- Fe₃NiO₆ (Cmc2₁), calculated at 300 K: ML-r2SCAN+U monoisotopic lattice thermal conductivity 3.6 W/(m K)
- GaSnO(AsO3) (P2), at 300 K: ML-DFT-r2SCAN monoisotopic lattice thermal conductivity 2.13 W/(m K)
- NaVO₂ (Pmmn), calculated at 300 K: ML-r2SCAN+U monoisotopic lattice thermal conductivity 14.7 W/(m K)
- LaCuSe₂ (P3m1): ML-DFT-r2SCAN average lattice thermal conductivity κ_L at room temperature without isotope scattering (Boltzmann transport equation, r2SCAN) 2.22 W/(m K)
- Tb₃ONSe₂ (C2/m), calculated at 300 K: ML-DFT-r2SCAN monoisotopic lattice thermal conductivity 4.5 W/(m K)
- KGdCl₄ (P1̄), calculated at 300 K: ML-r2SCAN+rVV10 monoisotopic lattice thermal conductivity 0.71 W/(m K)
- InGeSe (R3̄m), calculated at 300 K: ML-r2SCAN+rVV10 monoisotopic lattice thermal conductivity 12.1 W/(m K)
- Ca4Sb3As (P21), temperature: 300: ML-r2SCAN+rVV10 average lattice thermal conductivity κ_L at room temperature without isotope scattering (Boltzmann transport equation, r2SCAN) 1.61 W/(m K)
- Be₂TeS (P2₁), calculated at 300 K: ML-DFT-r2SCAN monoisotopic lattice thermal conductivity 27.7 W/(m K)
- GdCrSnGeO₈ (C2/m), calculated at 300 K: ML-DFT-r2SCAN monoisotopic lattice thermal conductivity 5.8 W/(m K)
- CsPSe3 (P3121): ML-r2SCAN+rVV10 average lattice thermal conductivity κ_L at room temperature without isotope scattering (Boltzmann transport equation, r2SCAN) 0.40 W/(m K)
- Si₃P₄ (Fd3̄m): ML-DFT-r2SCAN average lattice thermal conductivity κ_L at room temperature without isotope scattering (Boltzmann transport equation, r2SCAN) 44 W/(m K)
- RhAl₂Te₄ (I4/m), temperature: 300: ML-r2SCAN+rVV10 average lattice thermal conductivity κ_L at room temperature without isotope scattering (Boltzmann transport equation, r2SCAN) 7.2 W/(m K)
- CsSmS2 (R-3m), at 300 K: ML-r2SCAN+rVV10 monoisotopic lattice thermal conductivity 3.6 W/(m K)
- Mn2P2H2O9 (Cmcm), at 300 K: ML-r2SCAN+U monoisotopic lattice thermal conductivity 5.0 W/(m K)
- Ca₃SiO (Pnma), calculated at 300 K: ML-r2SCAN+rVV10 monoisotopic lattice thermal conductivity 4.0 W/(m K)
- CaMgTi₂O₆ (Cc), calculated at 300 K: ML-DFT-r2SCAN monoisotopic lattice thermal conductivity 4.5 W/(m K)
- Ba₂GeTiO₆ (P4mm), calculated at 300 K: ML-DFT-r2SCAN monoisotopic lattice thermal conductivity 7.0 W/(m K)
- Al₄Zr₃O₁₂ (C2/m), temperature: 300: ML-DFT-r2SCAN average lattice thermal conductivity κ_L at room temperature without isotope scattering (Boltzmann transport equation, r2SCAN) 10.0 W/(m K)
- Tl₂Zn₃Se₄ (Ibam), calculated at 300 K: ML-DFT-r2SCAN monoisotopic lattice thermal conductivity 0.51 W/(m K)
- AgNbP₂Se₆ (C2), calculated at 300 K: ML-r2SCAN+rVV10 monoisotopic lattice thermal conductivity 0.73 W/(m K)
- Ca₅As₂P₆ (C2/m), calculated at 300 K: ML-r2SCAN+rVV10 monoisotopic lattice thermal conductivity 4.8 W/(m K)
- SrAlIO₆ (P312), calculated at 300 K: ML-DFT-r2SCAN monoisotopic lattice thermal conductivity 8.9 W/(m K)
- LiB3O5 (Pna21), at 300 K: ML-DFT-r2SCAN monoisotopic lattice thermal conductivity 5.2 W/(m K)